Approximate values from a learned model for real and hypothetical materials:

formula	method	remark	Young modulus [GPa]
melt-quenched amorphous phosphorus zirconium aluminum oxide (P0.79Zr0.12Al0.09O2.35)	ML-r2SCAN+rVV10	a learned potential made the glass	60
melt-quenched amorphous Ni-N (22 at.% N, balance Ni)	ML-r2SCAN meta-GGA	a learned potential made the glass; the modulus is about 15% above a fully relaxed glass's	118
melt-quenched amorphous Se-Te-As (40 at.% Te and 11 at.% As, balance Se)	ML-r2SCAN+rVV10	a learned potential made the glass	16
melt-quenched amorphous TiSrON (34.4 at.% Ti, 3.8 at.% Sr, 40.2 at.% O and 21.6 at.% N)	ML-r2SCAN+rVV10	a learned potential made the glass	139